Predictions of a model fitted to DFT for possibly hypothetical materials (not first-principles results)

crystal & theory & remark & density [g/cm³] \\
\hline
glassy Al$_{0.4}$In$_{0.21}$Sn$_{0.21}$Si$_{0.18}$O$_{1.695}$ & ML-r²SCAN+rVV10 & a learned potential made the glass & 4.65 \\
amorphous Mo53B42W5 & ML-DFT-r2SCAN & a learned potential made the glass & 9.14 \\
glassy silicon aluminum oxynitride (Al/(Si+Al) = 0.36, N/(N+O) = 0.5) & ML-r²SCAN+rVV10 & a learned potential made the glass & 2.91 \\
amorphous Si38Ta35Hf27 oxide & ML-r²SCAN+rVV10 & a learned potential made the glass & 5.84 \\
glassy silicon barium aluminum oxynitride (Ba/(Si+Ba+Al) = 0.4, Al/(Si+Ba+Al) = 0.07, N/(N+O) = 0.14) & ML-r²SCAN+rVV10 & a learned potential made the glass & 4.03 \\
glassy Hf$_{0.7}$Sc$_{0.21}$La$_{0.09}$O$_{1.85}$ & ML-r²SCAN+rVV10 & a learned potential made the glass & 8.15 \\
glassy Hf$_{0.48}$Si$_{0.33}$Zr$_{0.1}$Al$_{0.09}$O$_{1.955}$ & ML-r²SCAN+rVV10 & a learned potential made the glass & 6.09 \\
glassy Mg$_{0.78}$Ti$_{0.11}$Al$_{0.11}$O$_{1.16}$ & ML-r²SCAN+rVV10 & a learned potential made the glass & 3.08 \\
glassy zirconium scandium oxynitride (Sc/(Zr+Sc) = 0.33, N/(N+O) = 0.05) & ML-r²SCAN+rVV10 & a learned potential made the glass & 5.03 \\
amorphous In53Ga37Ge10 oxide & ML-r²SCAN+rVV10 & a learned potential made the glass & 6.09 \\
glassy Ge$_{0.22}$As$_{0.12}$Se$_{0.66}$ & ML-r²SCAN+rVV10 & a learned potential made the glass & 4.18 \\
melt-quenched amorphous Ta$_{0.7}$Zr$_{0.23}$B$_{0.07}$ & ML-DFT-r2SCAN & a learned potential made the glass & 13.20 \\
amorphous In12Ge12Se55S21 & ML-r²SCAN+rVV10 & a learned potential made the glass & 4.19 \\
glassy Si$_{0.37}$Sb$_{0.63}$ & ML-r²SCAN+rVV10 & a learned potential made the glass & 5.13 \\
glassy Zr$_{0.16}$Hf$_{0.09}$N$_{0.75}$ & ML-DFT-r2SCAN & a learned potential made the glass & 6.15 \\
melt-quenched amorphous Nb$_{0.52}$W$_{0.48}$ & ML-DFT-r2SCAN & a learned potential made the glass & 13.04 \\